A fitted model's guesses for real and hypothetical materials (not simulated directly).

Q: What does ML-r2SCAN with HSE06 band edges give for Si on Ga's site in CuGa2PO2 (Pm) (in the growth that favours it most) (remark: further charges may be stable)?
A: The formation energy with Fermi level in mid gap is 1.2 eV.

Q: What does ML-r2SCAN with HSE06 band edges give for N_Se in skutterudite Co2Ge3Se3 (in the growth limit that most favours this defect) (remark: further charges may be stable)?
A: The formation energy with Fermi level in mid gap is 2.9 eV.

Q: What does ML-r2SCAN with HSE06 band edges give for v_Hf in Hf2 O6 Si1 (P-1, no. 2) (in the growth limit that most favours this defect) (remark: further charges may be stable)?
A: The formation energy with Fermi level in mid gap is 2.9 eV.

Task: estimate the ML-r2SCAN with HSE06 band edges result for N on O's site in Ca2MgO3 (P-3m1) (in the growth that favours it most) (remark: further charges may be stable).
Answer: formation energy with Fermi level in mid gap 1.1 eV

Task: estimate the ML model of the study of a defect (r2SCAN, against HSE06's band edges) result for N on O's site in GeNb2O6 (C2/c) (remark: further charges may be stable).
Answer: defect's formation energy in mid-gap, under the growth that favours it 1.9 eV

Task: estimate the ML-r2SCAN with HSE06 band edges result for As vacancy in ZnAl2SnAs4 (I-42m) (in the growth that favours it most) (remark: further charges may be stable).
Answer: formation energy with Fermi level in mid gap 2.4 eV

Q: What does an ML model of the study of a defect (r2SCAN, against HSE06's band edges) give for H_i in Al1 Pa1 S4 (P2/c, no. 13) (remark: further charges may be stable)?
A: The defect's formation energy in mid-gap, under the growth that favours it is 0.8 eV.

Q: What does ML-r2SCAN with HSE06 band edges give for F on Se's site in Cu2SiSeS2 (Imm2) (in the growth that favours it most) (remark: further charges may be stable)?
A: The formation energy with Fermi level in mid gap is 1.7 eV.